Compound; Space group; Functional; Conduction-band effective mass [m_0]
Ni3ZnB5O14As; Pmn2_1; ML-DFT-r2SCAN; 6.8
LiRbH2Cl4; I222; ML-r2SCAN+rVV10; 0.49
La5O13W3; P6_3/m; ML-DFT-r2SCAN; 6.7
Ga10ScY3O21; P2_1; ML-DFT-r2SCAN; 0.37
AgVFe2O8; P1; ML-r2SCAN+U; 4.6
β-NaFeO2-type GaLiS2; -; ML-DFT-r2SCAN; 0.44
Ni(SnH3O2Ru2)2·2H2O; C2/c; ML-r2SCAN+U+rVV10; 3.3
Ruddlesden–Popper Ti2Gd2O5S2; -; ML-DFT-r2SCAN; 0.92
C10H15N5O4; P2_1; ML-r2SCAN+rVV10; 9.7
IrSr2PO6; C2/m; ML-DFT-r2SCAN; 1.19
Sn2TiO6; Pbcn; ML-DFT-r2SCAN; 1.02
RbSb2Br7; P-1; ML-r2SCAN+rVV10; 1.28